Approximate values from a learned model for materials that may not exist

With ML-HSE06 with spin-orbit coupling where it matters, over all directions, we obtain for ScGaN2 [R3] a me* of 0.62 m_0.
With ML-DFT-HSE06, we obtain for CaMg2Fe2Ag8F20 [R-3] an estimated band gap of 3.44 eV.
With ML-DFT-r2SCAN, we obtain for Ga3Mg on a-ZrO2, interfacial oxygen 4.5 nm⁻² (remark: a learned potential made the glass; this method failed a lab check) a metal gate effective work function of 3.95 eV.
Calculations on P on C's site in CaC2 [I4/mmm] (in the growth that favours it most) with ML-r²SCAN with HSE06 band edges (remark: further charges may be stable) yield a formation energy with the Fermi level at midgap of 1.12 eV.